Machine-learning estimates, not calculations

Within surrogate r²SCAN+rVV10, Fm-3m GeTe(111) on Fd-3m Gd2Sn2O7(110) is found to have a work of separation (WoS) of 0.59 J m-2. Within surrogate r²SCAN+rVV10, nickel germanide (101) on CuPN2(100) (remark: this method failed a lab check: work of separation) is found to have a work of separation (WoS) of 2.53 J m-2. Pm-3m TmAu(100) on Pm-3m K3OI(100) was studied in surrogate r²SCAN+rVV10 (remark: this method failed a lab check: work of separation), where its work of separation (WoS) equals 1.3 J m-2. YPd3(100) on yttrium sesquicarbide (100) was studied in surrogate r²SCAN+rVV10, where its work of separation (WoS) equals 2.83 J m-2.